A fitted model's guesses for possibly hypothetical materials:

[ML-r2SCAN+rVV10] ZnGeSe2 (space group R3m): first-order pressure coefficient of the electronic gap = -30 meV/GPa
[ML-r2SCAN+U] Mn3Li2O7 (space group P-1): first-order pressure coefficient of the electronic gap = 16 meV/GPa
[ML-r2SCAN+rVV10] AgLiS (space group Cmme): first-order pressure coefficient of the electronic gap = -43 meV/GPa
[ML-r2SCAN] MoCaON2 (space group P1): first-order pressure coefficient of the electronic gap = -21 meV/GPa
[ML-r2SCAN+U] Rb2Ge4O9 (space group P63/m): first-order pressure coefficient of the electronic gap = 72 meV/GPa
[ML-r2SCAN+rVV10] Sb2TeS2 (space group R-3m): first-order pressure coefficient of the electronic gap = -77 meV/GPa
[ML-r2SCAN+U] Mg6ZnVO8 (space group P4/mmm): first-order pressure coefficient of the electronic gap = 30 meV/GPa
[ML-r2SCAN+U] CoSbO4 (space group P21/c): first-order pressure coefficient of the electronic gap = 7 meV/GPa
[ML-r2SCAN] Mg2TiZrN4 (space group P2/m): first-order pressure coefficient of the electronic gap = -5 meV/GPa
[ML-r2SCAN+rVV10] C12H10F2N2O6 (space group P-1): first-order pressure coefficient of the electronic gap = -77 meV/GPa
[ML-r2SCAN] TiO5Se (space group P-1): first-order pressure coefficient of the electronic gap = 17 meV/GPa